{"formula": "P6/mmm HfB2(11-20) deposited on R3c LiTaO3(11-20)", "xc": "ML-r2SCAN+rVV10 with HSE06 band edges", "remark": "this method failed a lab check", "n-type Schottky barrier height [eV]": 1.17}